Estimates, from a fitted model

Columns: ML-estimated shear modulus [GPa]; ML-estimated point of fusion [kelvins]; ML-estimated Debye temperature [K]
Ti2SiC (space group P63/mmc) = 123 2340 716
YbAl₈Rh₀.₁₆Co₁.₈₄ = 69 1422 458
Ti₃BCS = 134 2589 706
Al(FeGa)2 (space group Cmmm) = 61 1168 406
NbSb (space group Im3̄m) = 65 1955 310
Tb₀.₈Y₀.₂As = 55 2645 308
Ba0.42Ni4Sb9.9Sn2.1 = 42.1 1031 254
NbCr2AsS8 = 26.1 1158 297
Ti₁.₃₂CuSn₀.₆₈S₄ = 29.6 1180 303
In₀.₀₅Ga₀.₉₅Sb = 32.2 924 265
Mg2SiH2O5 = 44.0 1315 600
F = 3.52 78.0 157
CdAsF₇ = 14.3 624 236
Ti₃Si₀.₆₆Ge₀.₃₄C₂ = 136 2465 748
Fe2NiB2 = 109 1590 592
Au₂In = 23.3 857 157